Properties predicted by machine learning for real and hypothetical materials (not first-principles results)

We ran ML-r²SCAN on Ru8Nb4MnTi2Zr15 (P4/mbm, No. 127) and found that its estimated band gap is 0.00 eV.